Estimated by a model fitted to DFT

Compound	Space group	Case	Functional	Remark	Result
4H-SiC	P63mc	Ni on Si's site next to Re on Si's site	estimated HSE06	shallow levels aren't counted	(0/-1) CTL below the CBM 1.34 eV
theta-Al₂O₃	C2/m	(Mg_Al–Te_O) defect complex	surrogate HSE06	shallow levels aren't counted	(+5/+3) CTL below the CBM 6.19 eV